Task: estimate the ML-r²SCAN shifted to the HSE06 gap result for the strontium zinc titanium oxide Sr$_2$ZnTiO$_5$ in No. 36.
Answer: index of refraction along c at a wavelength of 589 nm 2.0

Task: estimate the ML-r²SCAN shifted to the HSE06 gap result for the radium zinc cadmium antimonide Ra$_3$Zn$_8$CdSb$_8$ in No. 60.
Answer: index of refraction along c at a wavelength of 589 nm 5.0

Q: What does ML-r²SCAN shifted to the HSE06 gap give for the rhodium copper oxide RhCuO$_2$ in No. 71?
A: The index of refraction along c at a wavelength of 589 nm is 3.3.

Task: estimate the ML-r²SCAN+U shifted to the HSE06 gap result for monoclinic Rb3UCl6 in P2_1/c, monoclinic.
Answer: index of refraction along c at a wavelength of 589 nm 1.6

Q: What does ML-r²SCAN+rVV10 shifted to the HSE06 gap give for Sn$_2$(BF$_4$)F$_3$ in No. 62?
A: The index of refraction along c at a wavelength of 589 nm is 1.7.

Task: estimate the ML-r²SCAN shifted to the HSE06 gap result for Na$_8$CdSb$_2$O$_{10}$ in No. 2.
Answer: index of refraction along c at a wavelength of 589 nm 1.8

Q: What does ML-r²SCAN+rVV10 shifted to the HSE06 gap give for SbAsS$_3$ in No. 166?
A: The index of refraction along c at a wavelength of 589 nm is 4.5.

Q: What does ML-r²SCAN+rVV10 shifted to the HSE06 gap give for Sc$_6$H$_{15}$V$_3$OP$_2$ in No. 147?
A: The index of refraction along c at a wavelength of 589 nm is 3.7.

Task: estimate the ML-r²SCAN shifted to the HSE06 gap result for orthorhombic LiCrTiSe4 in Ima2, orthorhombic.
Answer: index of refraction along c at a wavelength of 589 nm 3.3

Task: estimate the ML-r²SCAN shifted to the HSE06 gap result for the potassium lead neptunium oxide KPb$_2$NpO$_6$ in No. 146.
Answer: index of refraction along c at a wavelength of 589 nm 2.3

Q: What does ML-r²SCAN+rVV10 shifted to the HSE06 gap give for S$_{12}$H$_{18}$ in No. 148?
A: The index of refraction along c at a wavelength of 589 nm is 1.8.

Task: estimate the ML-r²SCAN shifted to the HSE06 gap result for the strontium tin fluoride SrSn$_2$F$_{11}$ in No. 65.
Answer: index of refraction along c at a wavelength of 589 nm 1.4

Task: estimate the ML-r²SCAN shifted to the HSE06 gap result for BSr2IO6 in R3.
Answer: index of refraction along c at a wavelength of 589 nm 1.9

Task: estimate the ML-r²SCAN shifted to the HSE06 gap result for the magnesium chromium telluride MgCr$_2$Te$_4$ in No. 193.
Answer: index of refraction along c at a wavelength of 589 nm 3.7

Task: estimate the ML-r²SCAN shifted to the HSE06 gap result for Gd$_2$S$_2$(CN$_2$) in No. 164.
Answer: index of refraction along c at a wavelength of 589 nm 2.4

Task: estimate the ML-r²SCAN+U shifted to the HSE06 gap result for Hf$_3$Cr$_5$Sb$_3$W$_2$O$_{24}$ in No. 102.
Answer: index of refraction along c at a wavelength of 589 nm 2.4

Q: What does ML-r²SCAN+rVV10 shifted to the HSE06 gap give for Te$_2$H$_3$Se$_2$Br$_3$ in No. 7?
A: The index of refraction along c at a wavelength of 589 nm is 2.8.

Task: estimate the ML-r²SCAN+rVV10 shifted to the HSE06 gap result for Ba$_8$P$_5$H in No. 82.
Answer: index of refraction along c at a wavelength of 589 nm 3.5

Task: estimate the ML-r²SCAN shifted to the HSE06 gap result for NaAl$_4$GaSiO$_{10}$ in No. 11.
Answer: index of refraction along c at a wavelength of 589 nm 1.7

Q: What does ML-r²SCAN+U shifted to the HSE06 gap give for CaGe$_4$O$_8$ in No. 4?
A: The index of refraction along c at a wavelength of 589 nm is 1.9.

Task: estimate the ML-r²SCAN shifted to the HSE06 gap result for the strontium tantalum nitride SrTaN$_3$ in No. 63.
Answer: index of refraction along c at a wavelength of 589 nm 3.2

Task: estimate the ML-r²SCAN shifted to the HSE06 gap result for Cu$_3$OsCl$_2$F$_6$ in No. 12.
Answer: index of refraction along c at a wavelength of 589 nm 2.1

Task: estimate the ML-r²SCAN shifted to the HSE06 gap result for the rubidium thallium indium fluoride RbTl$_2$In$_3$F$_{12}$ in No. 166.
Answer: index of refraction along c at a wavelength of 589 nm 1.6

Task: estimate the ML-r²SCAN shifted to the HSE06 gap result for TlSr$_2$IO$_6$ in No. 157.
Answer: index of refraction along c at a wavelength of 589 nm 2.0